Approximate values from a learned model for known or invented materials (not simulated directly):

Task: estimate the ML-r2SCAN result for TiCuAu [#129].
Answer: colour CIELAB (L*) 80

Task: estimate the ML-r²SCAN+rVV10 result for Li (111) [Im-3m] covered by SrSn2As2 (0001) [R-3m].
Answer: contact potential 0.9 eV

Q: What does ML-r2SCAN give for Y4Ti2Ag3RuAu3 [#139]?
A: The least unscreened plasma energy over polarisations is 2.3 eV.

Task: estimate the ML-r2SCAN result for Al3Co2Ni3Ge [C2/m].
Answer: lead of parallel spins over the best other order -7 meV per magnetic atom